Estimated by a model fitted to DFT

## Ga(010)/Li$_2$SiO$_3$(100)
ML-predicted r2SCAN+rVV10 results
remark: this method failed a lab check: a work of adhesion's change between two substrates
work of separation: 0.3 J/m²

## HfSi$_2$(010) (Cmcm) covered by Nb$_5$Te$_4$(110) (I4/m)
ML-predicted r2SCAN+rVV10 results
work of separation: 1.9 J/m²

## BeSe(110) (F-43m) covered by MgCl$_2$(0001) (P-3m1)
ML-predicted r2SCAN+rVV10 results
work of separation: 0.2 J/m²

## TaSe$_3$(001) (P2$_1$/m) covered by LaPt$_2$(110) (Fd-3m)
ML-predicted r2SCAN+rVV10 results
work of separation: 1.6 J/m²

## P-3m1 Ti2O(10-10) on P-3m1 Ag2F(01-11)
ML-predicted r2SCAN+rVV10 results
work of separation: 3.9 J/m²

## LaAsTe(001) (Pnma) covered by KTbS$_2$(10-14) (R-3m)
ML-predicted r2SCAN+rVV10 results
work of separation: 0.9 J/m²

## Pm-3m Ti3AlN(100) on F-43m InP(110)
ML-predicted r2SCAN+rVV10 results
remark: this method failed a lab check: work of separation
work of separation: 2.1 J/m²

## ZnO(10-10) (P6$_3$mc) covered by HoRh(110) (Pm-3m)
ML-predicted r2SCAN+rVV10 results
remark: this method failed a lab check: work of separation
work of separation: 2.2 J/m²

## TiB$_2$(0001) (P6/mmm) covered by NiAs(10-11) (P6$_3$/mmc)
ML-predicted r2SCAN+rVV10 results
work of separation: 4.8 J/m²

## YB$_2$(10-11) (P6/mmm) covered by In(001) (I4/mmm)
ML-predicted r2SCAN+rVV10 results
work of separation: 1.8 J/m²

## BeO(10-10) (P6$_3$mc) covered by LaMg$_3$(100) (Fm-3m)
ML-predicted r2SCAN+rVV10 results
remark: this method failed a lab check: work of separation
work of separation: 1 J/m²

## AlF$_3$(01-12) (R-3c) covered by BeSiN$_2$(010) (Pna2$_1$)
ML-predicted r2SCAN+rVV10 results
work of separation: 1.3 J/m²